Estimated by a model fitted to DFT

When tetragonal ZrH2(101)/tetragonal Zr5Te4(110) is calculated with ML-predicted r²SCAN+rVV10, the work of separation is 1.14 J/m^2. When R-3m PtCoO2(0001) on P-31m CdAs2O6(10-10) is calculated with ML-predicted r²SCAN+rVV10 (remark: this method failed a lab check: work of separation), the work of separation is 3.37 J/m^2. We ran ML-predicted r²SCAN+rVV10 on the CoAl(110)/PbO(001) interface (remark: this method failed a lab check: a work of adhesion's change between two substrates) and found that its work of separation is 0.75 J/m^2. We ran ML-predicted r²SCAN+rVV10 on P6/mmm CoSn(20-21) on P31c Ge3N4(10-10) (remark: this method failed a lab check: work of separation) and found that its work of separation is 2.09 J/m^2. When P42/mnm CoGa3(001) on P-6m2 MoP(10-10) is calculated with ML-predicted r²SCAN+rVV10, the work of separation is 2.97 J/m^2. We ran ML-predicted r²SCAN+rVV10 on rhombohedral Mo3Te4(01-12)/rhombohedral B(11-20) (remark: this method failed a lab check: work of separation) and found that its work of separation is 1.39 J/m^2. When the La(111)/ZrSiO4(101) interface is calculated with ML-predicted r²SCAN+rVV10 (remark: this method failed a lab check: a work of adhesion's change between two substrates), the work of separation is 1.85 J/m^2. We ran ML-predicted r²SCAN+rVV10 on cubic ScPt(110)/tetragonal Pd4Se(100) and found that its work of separation is 3.61 J/m^2. We ran ML-predicted r²SCAN+rVV10 on orthorhombic SrNbO3(100)/cubic LiF(100) (remark: this method failed a lab check: work of separation) and found that its work of separation is 0.57 J/m^2. We ran ML-predicted r²SCAN+rVV10 on hexagonal Ti2GaN(0001)/trigonal Sc2C(0001) and found that its work of separation is 3.44 J/m^2. We ran ML-predicted r²SCAN+rVV10 on hexagonal TaGe2(10-10)/tetragonal TiAl(101) and found that its work of separation is 3.37 J/m^2. We ran ML-predicted r²SCAN+rVV10 on monoclinic Ni3Sn4(20-1)/cubic ScPt3(100) and found that its work of separation is 3.13 J/m^2. We ran ML-predicted r²SCAN+rVV10 on trigonal SiTe2(0001)/rhombohedral Bi2Te3(0001) (remark: this method failed a lab check: work of separation) and found that its work of separation is 0.24 J/m^2. When tetragonal V3B2(110)/hexagonal NbN(10-10) is calculated with ML-predicted r²SCAN+rVV10, the work of separation is 4.4 J/m^2. We ran ML-predicted r²SCAN+rVV10 on orthorhombic BaCO3(101)/tetragonal Ga2AsP(001) [zincblende (100)] and found that its work of separation is 0.76 J/m^2. We ran ML-predicted r²SCAN+rVV10 on cubic HoMg(100)/hexagonal Hf(0001) and found that its work of separation is 2.69 J/m^2. We ran ML-predicted r²SCAN+rVV10 on hexagonal Tm(0001)/monoclinic ZrO2(110) (remark: this method failed a lab check: work of separation) and found that its work of separation is 2.21 J/m^2. When tetragonal MgSiAs2(101)/cubic GaSb(100) is calculated with ML-predicted r²SCAN+rVV10, the work of separation is 1.19 J/m^2. We ran ML-predicted r²SCAN+rVV10 on Fm-3m TiC(100) on Pm-3m FeCo(110) and found that its work of separation is 3.51 J/m^2. When P6/mmm LaZn5(10-10) on R-3m Sb2Te3(0001) is calculated with ML-predicted r²SCAN+rVV10 (remark: this method failed a lab check: work of separation), the work of separation is 1.29 J/m^2. We ran ML-predicted r²SCAN+rVV10 on trigonal IrGe4(10-11)/trigonal PtSe2(0001) and found that its work of separation is 0.56 J/m^2. We ran ML-predicted r²SCAN+rVV10 on CuZn(110) on Al2O3(01−12) (corundum structure) (remark: this method failed a lab check: a work of adhesion's change between two substrates) and found that its work of separation is 0.97 J/m^2. We ran ML-predicted r²SCAN+rVV10 on tetragonal SrGa4(101)/hexagonal V2AlC(10-10) and found that its work of separation is 1.82 J/m^2. We ran ML-predicted r²SCAN+rVV10 on P63/mmc LiNbO2(0001) on I4/mmm Ca4As2O(001) and found that its work of separation is 0.99 J/m^2.